monoclinic Cu3Ga3Si5P8O4 (C2, no. 5); ML-HSE06 with spin-orbit coupling where it matters, averaged at 300 K, over all directions; HSE06 mean hole effective mass m_h* 0.5 mₑ
Ca3CdBr8 (R-3m); ML-r2SCAN+rVV10; hole mass 1.8 mₑ
tetragonal AgFeSiO4 (I-4, no. 82); ML-r2SCAN+U; hole mass 8 mₑ
CuUO2(SeO3)2 (P-1); ML-r2SCAN meta-GGA; hole mass 7 mₑ
triclinic NaBi3O2(PO4)2 (P1, no. 1); ML-r2SCAN meta-GGA; hole mass 2.8 mₑ
orthorhombic F18H17Br3O2 (Pbcn, no. 60); ML-r2SCAN+rVV10; hole mass 22 mₑ
triclinic Ca5Fe2Cu2Bi2Se4S8 (P1, no. 1); ML-r2SCAN+rVV10; hole mass 3 mₑ
monoclinic RuO(AsO4) (C2/c, no. 15); ML-r2SCAN+U; hole mass 1.8 mₑ